Calculated results with some random noise added

Q: What does approximate hybrid DFT (HSE06) give for H at an interstitial site neighboring the N vacancy in β-Si$_{3}$N$_{4}$ (remark: the host may rearrange around v_N–H_i(0))?
A: The transition level above valence band (0/-2) is 4.01 eV.

Q: What does approximate hybrid DFT (HSE06) give for N on C's site next to a vacancy of Si in 4H-SiC (space group P63mc) (remark: N_C–v_Si can rearrange into a lower defect)?
A: The transition level above valence band (-1/-2) is 2.2 eV.

Task: estimate the approximate hybrid DFT (HSE06) result for In on Hf's site next to Sr on Hf's site in monoclinic HfO2 (space group P21/c) (remark: the host may rearrange around In_Hf–Sr_Hf(+2); the host may rearrange around Sr_Hf(+2)).
Answer: binding energy (positive if they attract) (In_Hf(0) + Sr_Hf(+2) → In_Hf–Sr_Hf(+2)) 0.23 eV